Surrogate-model predictions

{"compound": "Fm-3m PaAs (100) deposited on P-43m Cu3TaTe4 (100)", "method": "surrogate r2SCAN+rVV10", "remark": "this method failed a lab check: work of separation", "interface separation energy [J m⁻²]": 1.26}
{"compound": "P4/mmm MnIr(110) on C2/m ZnV2O6(001)", "method": "surrogate r2SCAN+rVV10", "remark": "this method failed a lab check: work of separation", "interface separation energy [J m⁻²]": 1.73}
{"compound": "I4/mmm MoSi2 (001) deposited on P6/mmm YCu5 (11-21)", "method": "surrogate r2SCAN+rVV10", "interface separation energy [J m⁻²]": 3.67}
{"compound": "P63/mmc Cd(10-10) on P-6m2 WN(0001)", "method": "surrogate r2SCAN+rVV10", "interface separation energy [J m⁻²]": 3.1}
{"compound": "Im-3m W (110) deposited on C2/c ZnSiO3 (110)", "method": "surrogate r2SCAN+rVV10", "remark": "this method failed a lab check: work of separation", "interface separation energy [J m⁻²]": 1.98}
{"compound": "I-43d Cu15Si4(110) on Pm-3m NbRh3(100)", "method": "surrogate r2SCAN+rVV10", "interface separation energy [J m⁻²]": 4.2}
{"compound": "R-3 CaMgC2O6 (10-14) deposited on I4122 CdAs2 (100)", "method": "surrogate r2SCAN+rVV10", "interface separation energy [J m⁻²]": 0.57}
{"compound": "Fd-3m YRh2(100) on I4/mmm WSi2(110)", "method": "surrogate r2SCAN+rVV10", "interface separation energy [J m⁻²]": 3.75}
{"compound": "P63/mmc Li3As (10-10) deposited on I-4 ZnGa2S4 (100)", "method": "surrogate r2SCAN+rVV10", "interface separation energy [J m⁻²]": 0.4}
{"compound": "Immm RbO (001) deposited on Pbcn MgTe2O5 (110)", "method": "surrogate r2SCAN+rVV10", "interface separation energy [J m⁻²]": 0.5}
{"compound": "Pmn21 Te2SO7 (010) deposited on P63mc KSnAs (10-10)", "method": "surrogate r2SCAN+rVV10", "interface separation energy [J m⁻²]": 0.42}
{"compound": "P-62m Pd2Si(11-21) on C2/c Nb2O5(100)", "method": "surrogate r2SCAN+rVV10", "remark": "this method failed a lab check: work of separation", "interface separation energy [J m⁻²]": 1.27}
{"compound": "Fm-3m Pd(100) on Fm-3m Co2FeAl(111)", "method": "surrogate r2SCAN+rVV10", "interface separation energy [J m⁻²]": 3.84}
{"compound": "Fm-3m Co2FeAl (111) deposited on P63/mmc InGaO3 (10-10)", "method": "surrogate r2SCAN+rVV10", "remark": "this method failed a lab check: work of separation", "interface separation energy [J m⁻²]": 1.78}
{"compound": "Cmcm TiSi2 (001) deposited on P2/c ScNbO4 (11-1)", "method": "surrogate r2SCAN+rVV10", "remark": "this method failed a lab check: work of separation", "interface separation energy [J m⁻²]": 1.17}
{"compound": "Fd-3m Co3O4 (100) deposited on P213 ZrOS (100)", "method": "surrogate r2SCAN+rVV10", "interface separation energy [J m⁻²]": 3.02}